Estimated by a model fitted to DFT

Q: What does ML-HSE06 give for niobium incorporated on the silicon sublattice adjacent to a native oxygen interstitial in α-quartz silicon(IV) oxide?
A: The binding energy (positive if they attract) (Nb_Si(+1) + O_i(+1) → Nb_Si–O_i(+2)) is -0.54 eV.